Machine-learning estimates (not simulated directly)

ML-r2SCAN run on a-Al2O3–Ni3Pt interface, with 2 interfacial O atoms per nm² (remark: a learned potential made the glass; this method failed a lab check) finished: EWF = 5.14 eV
ML-r2SCAN run on crystalline SiN on amorphous HfO2 (remark: a learned potential made the glass; this method failed a lab check) finished: EWF = 3.80 eV
ML-r2SCAN run on a-Al2O3–crystalline Ti3ZrC4 interface (remark: a learned potential made the glass; this method failed a lab check) finished: EWF = 4.61 eV
ML-r2SCAN run on a-SiO2–CoRu interface (remark: a learned potential made the glass; this method failed a lab check) finished: EWF = 4.39 eV
ML-r2SCAN run on crystalline Sr on amorphous HfSiO4 (remark: a learned potential made the glass; this method failed a lab check) finished: EWF = 3.60 eV
ML-r2SCAN run on a-Al2O3–RhSb interface (remark: a learned potential made the glass; this method failed a lab check) finished: EWF = 4.79 eV
ML-r2SCAN run on a-HfSiO4–crystalline Tc3Ta interface, with 2 interfacial O atoms per nm² (remark: a learned potential made the glass; this method failed a lab check) finished: EWF = 4.51 eV
ML-r2SCAN run on a-ZrO2–crystalline Zr3ScC4 interface (remark: a learned potential made the glass; this method failed a lab check) finished: EWF = 3.63 eV
ML-r2SCAN run on a-ZrO2–crystalline Zr3Ta interface, with 4.5 interfacial O atoms per nm² (remark: a learned potential made the glass; this method failed a lab check) finished: EWF = 3.58 eV
ML-r2SCAN run on a-ZrO2–AgHf interface (remark: a learned potential made the glass; this method failed a lab check) finished: EWF = 3.72 eV
ML-r2SCAN run on a-HfO2–Y3Rh interface (remark: a learned potential made the glass; this method failed a lab check) finished: EWF = 3.28 eV
ML-r2SCAN run on NiLa on amorphous SiO2 (remark: a learned potential made the glass; this method failed a lab check) finished: EWF = 3.01 eV
ML-r2SCAN run on a-SiO2–AuRh interface (remark: a learned potential made the glass; this method failed a lab check) finished: EWF = 4.84 eV
ML-r2SCAN run on a-ZrO2–AlFe interface (remark: a learned potential made the glass; this method failed a lab check) finished: EWF = 3.68 eV
ML-r2SCAN run on a-SiO2–Al3Si interface (remark: a learned potential made the glass; this method failed a lab check) finished: EWF = 3.90 eV
ML-r2SCAN run on Tl3Pt on amorphous Al2O3 (remark: a learned potential made the glass; this method failed a lab check) finished: EWF = 3.81 eV
ML-r2SCAN run on Ag3Ru on amorphous ZrO2 with 4.5 O/nm² between them (remark: a learned potential made the glass; this method failed a lab check) finished: EWF = 5.29 eV
ML-r2SCAN run on a-HfO2–Y3Fe interface (remark: a learned potential made the glass; this method failed a lab check) finished: EWF = 3.28 eV
ML-r2SCAN run on Fe3Ni on amorphous ZrO2 (remark: a learned potential made the glass; this method failed a lab check) finished: EWF = 4.29 eV
ML-r2SCAN run on crystalline V3ZrN4 on amorphous ZrO2 (remark: a learned potential made the glass; this method failed a lab check) finished: EWF = 3.66 eV
ML-r2SCAN run on HfSb on amorphous HfO2 with 4.5 O/nm² between them (remark: a learned potential made the glass; this method failed a lab check) finished: EWF = 3.76 eV
ML-r2SCAN run on crystalline HfLu on amorphous ZrO2 (remark: a learned potential made the glass; this method failed a lab check) finished: EWF = 3.51 eV
ML-r2SCAN run on Si3Lu on amorphous HfO2 (remark: a learned potential made the glass; this method failed a lab check) finished: EWF = 3.57 eV
ML-r2SCAN run on a-HfO2–Al3Co interface, with 4.5 interfacial O atoms per nm² (remark: a learned potential made the glass; this method failed a lab check) finished: EWF = 3.56 eV
ML-r2SCAN run on AuCo on amorphous HfSiO4 (remark: a learned potential made the glass; this method failed a lab check) finished: EWF = 4.88 eV
ML-r2SCAN run on a-Al2O3–BaGa interface (remark: a learned potential made the glass; this method failed a lab check) finished: EWF = 3.25 eV
ML-r2SCAN run on Tl3Hf on amorphous HfO2 (remark: a learned potential made the glass; this method failed a lab check) finished: EWF = 3.59 eV
ML-r2SCAN run on a-HfO2–Cd3Si interface (remark: a learned potential made the glass; this method failed a lab check) finished: EWF = 3.86 eV
ML-r2SCAN run on a-HfO2–crystalline W3VN4 interface, with 7 interfacial O atoms per nm² (remark: a learned potential made the glass; this method failed a lab check) finished: EWF = 5.31 eV
ML-r2SCAN run on a-Al2O3–largely disordered PtZn interface, with 4.5 interfacial O atoms per nm² (remark: a learned potential made the glass; this method failed a lab check) finished: EWF = 5.49 eV
ML-r2SCAN run on a-Al2O3–VCr interface (remark: a learned potential made the glass; this method failed a lab check) finished: EWF = 3.91 eV
ML-r2SCAN run on TiZr on amorphous HfO2 with 2 O/nm² between them (remark: a learned potential made the glass; this method failed a lab check) finished: EWF = 3.56 eV